In place of calculations or measurements, all entries below give a machine-learned model's estimate of what the named method would yield. Some random noise has been added.

If estimated r2SCAN is used for interstitial Ag at the buried interface of amorphous Hf0.7Ga0.3O1.85-covered SiGe3(001) (remark: an idealized interface; a learned potential made the glass), the resulting segregation energy per atom (most stable interface position minus a position inside the semiconductor) is -1.4 eV.
When substitutional Zn on the Si site at the interface that Si(111) forms with Ti3Ga (remark: an idealized interface) is treated with estimated r2SCAN, the interfacial segregation energy is about -1.9 eV.
When interstitial Co at the interface between Hf5Si3 and Ge(110) (remark: an idealized interface) is treated with estimated r2SCAN, the segregation energy (final minus initial energy as the dopant leaves the semiconductor interior for the best interface site) is -2.5 eV.
For the bulk-to-interface transfer energy (dopant energy at the best interface site minus that in the semiconductor) of a single Mn interstitial in the interfacial region of Fe3Si/Si(111) (remark: an idealized interface), estimated r2SCAN yields about -2.2 eV.
The estimated r2SCAN result for the best-site segregation energy of a single Mg atom replacing Si at the interface that Si(111) forms with VGe2 (remark: an idealized interface) is about -2.9 eV.
As for one O atom in an interstitial position at the plane of contact between TiAl2 and Si(110) (remark: an idealized interface), the segregation energy (energy change on moving the dopant from inside the semiconductor to its most stable interface site) with estimated r2SCAN comes out at -1.2 eV.
Question: For one P atom in place of a host Si atom at the junction of Ir and Si(110) (remark: an idealized interface), what is the interface segregation energy (referenced to the dopant inside the semiconductor, negative if the best interface site attracts it) in estimated r2SCAN? Answer: about -0.62 eV.
The estimated r2SCAN value of the minimum segregation energy (interface minus semiconductor interior, at the most favourable site) for Pt7Cu (relaxed from COD 9017665) on Si(110) with an interstitial S atom at the interface (remark: an idealized interface) is about -1.74 eV.
Note that the estimated r2SCAN interfacial segregation energy for an interstitial S atom at an interface site in the Nb3Ge/SiGe(110) stack (remark: an idealized interface) is -3.5 eV.
Here the interfacial dopant segregation energy for the Pt interstitial at the buried interface of Ni3Ge-covered Si(111) (remark: an idealized interface) is given by estimated r2SCAN as -1.5 eV.
The value we adopt for the estimated r2SCAN bulk-to-interface transfer energy (dopant energy at the best interface site minus that in the semiconductor) of the Ru interstitial at an interface site in the PtGe2/Si(001) stack (remark: an idealized interface) is -1.55 eV.
The estimated r2SCAN data give the interface segregation energy (lowest-energy interface site minus semiconductor bulk site) for a single N interstitial where Zn (hcp) meets Si(001) (remark: an idealized interface) as -1.7 eV.
We report the estimated r2SCAN energy of segregation (dopant at the optimal interface site minus dopant in the semiconductor) for substitutional S at the interface that SiGe(001) forms with amorphous Hf0.9Si0.1O1.45N0.36 (remark: an idealized interface; a learned potential made the glass) as about -1.37 eV.
Going by estimated r2SCAN, the segregation energy (minimum dopant energy over interface sites minus its energy within the semiconductor) for a single Hf interstitial at the Fe3Si/SiGe(110) interface (remark: an idealized interface) should be -2.7 eV.
